A fitted model's guesses for materials that may not exist

ML-r2SCAN meta-GGA run on InPt₂Tb₂ (Cmmm, No. 65) finished: r.m.s. Fermi speed = 5.98 ×10⁵ m/s
ML-r2SCAN meta-GGA run on In₂ZrAu (P4/mmm, No. 123) finished: r.m.s. Fermi speed = 6.91 ×10⁵ m/s
ML-r2SCAN meta-GGA run on AlCuPdNi (I-4m2, No. 119) finished: r.m.s. Fermi speed = 8.6 ×10⁵ m/s
ML-r2SCAN meta-GGA run on CuMnAsN4 (Imma) finished: r.m.s. Fermi speed = 2.57 ×10⁵ m/s
ML-r2SCAN meta-GGA run on Co₆Mg₅P (Cmmm, No. 65) finished: r.m.s. Fermi speed = 3.65 ×10⁵ m/s
ML-r2SCAN meta-GGA run on La2Zn9CoSn6Ru3 (Amm2) finished: r.m.s. Fermi speed = 2.92 ×10⁵ m/s
ML-r2SCAN meta-GGA run on InAg₃Sc (Cmcm, No. 63) finished: r.m.s. Fermi speed = 6.21 ×10⁵ m/s
ML-r2SCAN meta-GGA run on Pt₃Mg₆La₂ (P-62m, No. 189) finished: r.m.s. Fermi speed = 4.62 ×10⁵ m/s
ML-r2SCAN meta-GGA run on NbP₄ (C2/c, No. 15) finished: r.m.s. Fermi speed = 4.08 ×10⁵ m/s
ML-r2SCAN meta-GGA run on PtIr₂Ni₂CoLa₆ (Pm, No. 6) finished: r.m.s. Fermi speed = 3.22 ×10⁵ m/s
ML-r2SCAN meta-GGA run on Cu₂PdTe (I4/mmm, No. 139) finished: r.m.s. Fermi speed = 6.07 ×10⁵ m/s
ML-r2SCAN meta-GGA run on GaIrHo (P-62m, No. 189) finished: r.m.s. Fermi speed = 3.84 ×10⁵ m/s
ML-r2SCAN meta-GGA run on La3Ga5Si2Rh3Au6 (C2) finished: r.m.s. Fermi speed = 4.20 ×10⁵ m/s
ML-r2SCAN meta-GGA run on Au₃Rh₁₅Ru₂Ga₁₈Mg₄ (P4/mmm, No. 123) finished: r.m.s. Fermi speed = 6.36 ×10⁵ m/s
ML-r2SCAN meta-GGA run on BiCuHg (P6₃mc, No. 186) finished: r.m.s. Fermi speed = 8.2 ×10⁵ m/s
ML-r2SCAN meta-GGA run on TaNb4VAu2 (R-3m) finished: r.m.s. Fermi speed = 2.56 ×10⁵ m/s